Estimates, from a fitted model

For each compound: ML-estimated room-temperature thermal conductivity [W/mK]; ML-estimated highest phonon frequency [cm⁻¹]
BaH₃O₅P 1.3 2781
CuO₂V 5.0 721
Co₂Cs₆F₂₄Hf₃ 1.1 585
BrFe 3.0 254
Ba₀.₈Ta₀.₂S₂ 0.9 477
C₀.₉₉B₀.₀₁ 1300 1385
Sc3TmO6 6.2 699
MnIn2SiTe4S2 0.9 486
AgBaBiTe₃ 0.45 137
KLuMo₂S₈ 1.7 501
Ba₂O₃Sn 1.4 544
CO₃Zr 6.8 1376
Br₃F₉InN₃ 1.0 1331
K₃Se₃Tl 0.63 207
Cd₃Ga₂GeSe₈ 1.2 285
Ho₃S₃Sb 1.6 293
Nd6Ge6Mo2O27 2.5 892
Sc0.4Yb1.6Si2O7 3.9 1046
Nb₂Pb₂S₇ 0.9 434
H₈O₉Ta₂ 2.0 3101
O₆PdTa₂ 7.0 877
GeScTe₃ 1.5 314
Fe₁.₁Sb₀.₉O₄ 17 794
ErKO₈W₂ 2.9 931
Nb4GeTe4 1.2 274
Bi₃Ir 2.3 154
Ag₃Cu₂Mo₂Nb₃O₁₇ 1.1 934
Fm-3m Mg₂Ge₀.₈₂Si₀.₁₈ 3.8 275
Zn0.98Be0.02Se 9 310
Sr₃Ge₂As₃.₆P₀.₄ 1.5 316
C₂MgO₆Sr 3.1 1472
Rb3ErC2O7 1.1 1460